Surrogate-model predictions

Crystal; Method; Remark; Work of separation [J/m²]
CoSn(0001)/PbCl₂(001) junction; estimated r2SCAN+rVV10; this method failed a lab check: work of separation; 0.8
Mo₃Te₄(011̄2)/Y₂Ti₂O₇(110) junction; estimated r2SCAN+rVV10; this method failed a lab check: work of separation; 0.6